Approximate values from a learned model for materials that may not exist (not simulated directly):

Within ML-DFT-r2SCAN, monoclinic Zn3CoGe3O10 (C2/m) is found to have an electronic contribution to the dielectric constant from r2SCAN of 4.01.

Within ML-DFT-r2SCAN, monoclinic Sc2TaMn3Tl6S13 (Cc) is found to have an electronic contribution to the dielectric constant from r2SCAN of 7.45.

trigonal Ba2SrMgTa2O9 (P-3m1) was studied in ML-DFT-HSE06, where its high-frequency dielectric constant equals 4.00.

monoclinic LaZn3Hf3F21 (C2/c) was studied in ML-DFT-r2SCAN, where its high-frequency dielectric constant equals 2.24.

HfZr2Pd6Se10O5 (Pca21) was studied in ML-DFT-r2SCAN, where its high-frequency dielectric constant equals 13.9.

Within ML-DFT-r2SCAN, monoclinic Cs3PdF5 (P2_1/c) is found to have a high-frequency dielectric constant of 2.44.

Within ML-DFT-r2SCAN, CsCaWReO8 (P2/c) is found to have a high-frequency dielectric constant of 3.22.

Within ML-DFT-HSE06, rhombohedral Hf2GeN4 (R-3c) is found to have a high-frequency dielectric constant of 7.29.

triclinic Na2CaY2Zn2O7 (P-1) was studied in ML-DFT-HSE06, where its high-frequency dielectric constant equals 3.30.

Within ML-DFT-HSE06, tetragonal Zn2GaAsN4 (I-4) is found to have a high-frequency dielectric constant of 5.26.

rhombohedral Sc(H2PS2)3 (R-3) was studied in ML-DFT-HSE06, where its high-frequency dielectric constant equals 3.84.

Within ML-DFT-HSE06, monoclinic Sr3Li2Cu4SnP4O20 (Pc) is found to have a high-frequency dielectric constant of 3.03.

Mo2O3 (R-3) was studied in ML-DFT-r2SCAN, where its electronic contribution to the dielectric constant from r2SCAN equals 9.4.

orthorhombic CsY3O5 (Pnma) was studied in ML-DFT-r2SCAN, where its high-frequency dielectric constant equals 3.58.

Within ML-DFT-r2SCAN, rhombohedral Mg2NCl (R-3m) is found to have a high-frequency dielectric constant of 4.06.

orthorhombic Rb2Se (Pnma) was studied in ML-DFT-HSE06, where its high-frequency dielectric constant equals 3.45.

SrZnB2O5 (C2) was studied in ML-DFT-r2SCAN, where its high-frequency dielectric constant equals 2.88.

trigonal ScAlTeO6 (P-31c) was studied in ML-DFT-r2SCAN, where its electronic contribution to the dielectric constant from r2SCAN equals 3.82.

WTeO6 (P21/c) was studied in ML-DFT-r2SCAN, where its electronic contribution to the dielectric constant from r2SCAN equals 5.21.

Within ML-r2SCAN+U and HSE06, monoclinic Ca2V4FeO12 (P2_1) is found to have a high-frequency dielectric constant of 4.11.

Within ML-DFT-r2SCAN, monoclinic ZrPO4F (Cc) is found to have an electronic contribution to the dielectric constant from r2SCAN of 2.96.

Within ML-r2SCAN and r2SCAN+rVV10, TlAu2PTe4 (P3) is found to have a high-frequency dielectric constant of 13.3.

Within ML-DFT-HSE06, Mg3HfO5 (Pmma) is found to have a high-frequency dielectric constant of 3.28.

Within ML-DFT-r2SCAN, tetragonal Li3VO4 (I-42m) is found to have a high-frequency dielectric constant of 3.09.

orthorhombic SrNb2O6 (C222_1) was studied in ML-DFT-HSE06, where its high-frequency dielectric constant equals 4.46.

orthorhombic CsRb2AuO2 (Pnnm) was studied in ML-DFT-HSE06, where its high-frequency dielectric constant equals 3.22.

Within ML-DFT-r2SCAN, monoclinic CaHf2S5 (C2/c) is found to have a high-frequency dielectric constant of 6.90.

monoclinic Sc2TiO5 (P2_1/c) was studied in ML-DFT-HSE06, where its high-frequency dielectric constant equals 4.22.

Within ML-DFT (LDA), CaTh(AsO4)2 (I-4) is found to have a high-frequency dielectric constant of 3.78.

Within ML-DFT-HSE06, UAs2O6 (C2/m) is found to have a high-frequency dielectric constant of 3.98.

trigonal Li3AlF6 (P-3c1) was studied in ML-DFT-r2SCAN, where its high-frequency dielectric constant equals 1.97.

monoclinic Rb3GaSe3 (P2_1/c) was studied in ML-r2SCAN and r2SCAN+rVV10, where its high-frequency dielectric constant equals 3.77.